Surrogate-model predictions

Task: estimate the ML-r2SCAN result for vacancy-assisted Nb on C sites (with V_C) in the 0 charge state in SiC [F-43m] (3C).
Answer: energy barrier for diffusion (excluding formation) 4.8 eV